AlMoSb(11-21) surface in P3212, no. 153 | an ML model of the study of adsorption in HSE06 (starting from r2SCAN+D4's structures) | adsorption energy of CO by HSE06: -2.2 eV